Estimated by a model fitted to DFT

Task: estimate the ML-predicted hybrid DFT (HSE06) result for a substitutional aluminum impurity at the hafnium site next to a substitutional bromine impurity at the oxygen site in monoclinic HfO2 (P2_1/c).
Answer: binding energy (positive if they attract) (between neutral defects) 6.13 eV